Estimated by a model fitted to DFT

| Formula | Space group | Case | Method | Remark | Result |
|---|---|---|---|---|---|
| α-Al2O3 | R-3c | one Ta atom in place of a host Al atom with Be substituting for Al as its nearest neighbour | estimated HSE06 | shallow levels aren't counted | thermodynamic 0/-1 level above the valence band 6.38 eV |
| polar orthorhombic HfO2 | - | interstitial Co atom and a single Mn atom replacing Hf on neighbouring sites | estimated HSE06 | shallow levels aren't counted | ε(-1/-2) above the valence band maximum 4.5 eV |